All results below come from a machine-learned surrogate that estimates what the named method would give; none is a calculation or measurement. Some random noise has been added.

The table lists the ML-HSE06 binding energy (positive if they attract) (between neutral defects) for a carbon–hydrogen defect pair (C_Si–H_i) in sinoite (N2OSi2) as 2.8 eV.
The ML-HSE06 result for the binding energy (positive if they attract) (between neutral defects) of a complex of an Ag interstitial defect and Al at a substitutional site (Ag(i)–Al(Si)) in diamond cubic silicon is 1.8 eV.
In ML-r2SCAN+rVV10, the separation energy per unit area (after relaxation, impurity kept on the side that minimizes the energy) associated with rutile-type MgF2(110) covered first with 8.8e14 atoms/cm² of boron and then with NiAl(110) (remark: this method failed a lab check: a work of adhesion's change between two substrates) is 0.5 J m-2.
The work of separation (relaxed separated slabs minus the joined interface, per unit area, with the impurity on its preferred side) that ML-r2SCAN assigns to the Bi(0001)/C49-type HfSi2(111) stack with hydrogen impurities at 1.1e15 cm⁻² between the layers (remark: not checked against measurements) is 0.2 J m-2.
Estimated minimum segregation energy (interface minus semiconductor interior, at the most favourable site) for interstitial vanadium at the buried interface of NiSi2 (fluorite type)-covered SiGe(100) (remark: an idealized interface) (ML-r2SCAN): -2.9 eV.
For a system consisting of a Nb–Be defect pair (Nbᵢ–Be(Ge)) in zinc-blende SiGe (ordered mixed crystal), the ML-HSE06 binding energy (positive if they attract) (between neutral defects) is 1.7 eV.
The E_bind for neutral pair from neutral constituents (> 0 is attractive) that ML-HSE06 assigns to B on Ga's site next to Ru on Ga's site in wurtzite GaN (P63mc) is 0.7 eV.
This section concerns a film of Co(0001) on fluorite-type CaF2(111) with 3.9e14 atoms/cm² of silicon at the interface (remark: not checked against measurements), whose relaxed work of separation (cost per unit area of detaching the film, with the impurity on the more favourable face) in ML-r2SCAN is 0.61 J m-2.
Density functional theory with ML-HSE06 puts the binding energy for neutral defects (positive means attraction) for Au on Al's site next to Au on La's site in rhombohedral LaAlO3 (R-3c) at 0.9 eV.
ML-HSE06 predicts the E$_{bind}$ for neutral pair from neutral constituents (energy cost of separating the pair) for interstitial Cu next to interstitial Fe in cubic Sc2O3 (Ia-3) to be 0.4 eV.
Within the ML-HSE06 approximation, the E_bind for neutral pair from neutral constituents (isolated defects minus complex) for the Au interstitial complexed with Br incorporated on the O sublattice (Au_i–Br_O) in anatase (titanium dioxide) takes the value 1.70 eV.
For the dopant segregation energy of a single molybdenum interstitial where Pd3P (relaxed from COD 1539070) meets SiGe(100) (remark: an idealized interface), ML-r2SCAN yields -2.9 eV.
Based on ML-HSE06, the binding energy (positive if they attract) (between neutral defects) for an interstitial copper atom complexed with an antimony atom occupying a scandium lattice site in C-type scandium(III) oxide is estimated at 1.2 eV.
When one tin atom in place of a host Ge atom placed at the La5Si3-on-Ge(100) interface (remark: an idealized interface) is treated with ML-r2SCAN, the segregation energy (minimum dopant energy over interface sites minus its energy within the semiconductor) is -0.6 eV.
Entry for Rh(111) in contact with rock salt-type LiF(001) across an interface containing an amount of sulfur equivalent to 0.43 ML (remark: not checked against measurements): ML-r2SCAN film-substrate work of separation (including relaxation, with the impurity remaining on the surface where it is more stable) = about 0.2 J m-2.
Applied to a single sodium interstitial at the boundary between SiGe(100) and a film of a-HfO1.22N0.52 (remark: an idealized interface; a learned potential made the glass), ML-r2SCAN gives the solute segregation energy (energy with the dopant at its preferred interface site less that with it in the semiconductor) as -3.04 eV.
Property: impurity-modified work of separation; system: a layer of Os(0001) on a substrate of GeO2(110) (rutile type) with chlorine at an areal density of 12.6 nm^-2 sandwiched between them (remark: not checked against measurements); ML-r2SCAN value: about 0.10 J m-2.
Note that the ML-r2SCAN interfacial segregation energy (energy at the preferred interface site, taking the semiconductor interior as zero) for a substitutional antimony atom at the junction of Nb3Ge (A15) and Si(100) (remark: an idealized interface) is about -1.54 eV.
